These calculated values have been blurred a little, so none is exact

Within approximate hybrid DFT (HSE06), a vacancy of O next to a vacancy of O in monoclinic HfO2 [P21/c] is found to have an E(+/0) - E<sub>VBM</sub> of 4 eV.
Within approximate hybrid DFT (HSE06), a pair made of an O self-interstitial and an O self-interstitial in baddeleyite (ZrO<sub>2</sub>) (remark: O_i–O_i(0) is lower with its parts further apart) is found to have an E(0/2-) - E<sub>VBM</sub> of 2.4 eV.
A pair made of substitutional N on the O site and an O monovacancy in low quartz (SiO<sub>2</sub>) was studied in approximate hybrid DFT (HSE06) (remark: N_O–v_O(+1) has rearranged away from the named sites; N_O–v_O(0) has rearranged away from the named sites), where its E(+/0) - E<sub>VBM</sub> equals 3.89 eV.